Approximate values: calculated results with some random noise added.

Method: approximate HSE06 hybrid DFT; property: transition level (+2/−1) above Ev; structure: the N(O)–N(O) complex in magnesium oxide (Fm-3m); value: 2.06 eV.
The acceptor ionization energy (0/−1) for the F(O)–V(Be) complex in wurtzite beryllium oxide (P6_3mc), according to approximate HSE06 hybrid DFT, is about 2.02 eV.
The approximate HSE06 hybrid DFT data give the double acceptor level (−1/−2) above Ev for the Si(La)–V(O) complex in A-type lanthana as about 5.30 eV.
When the Zr(Sc)–Zr(Sc) complex in C-type scandia is treated with approximate PBE0, the acceptor ionization energy (0/−1) is about 5.6 eV.
Question: For a defect pair of magnesium incorporated on the silicon sublattice and vanadium incorporated on the silicon sublattice in 4H-silicon carbide, what is the acceptor ionization energy (0/−1) in approximate HSE06 hybrid DFT? Answer: 0.55 eV.
In approximate PBE0, the acceptor ionization energy (0/−1) associated with the point defect Ag(Zn) in B4 zinc oxide is about 1.48 eV.
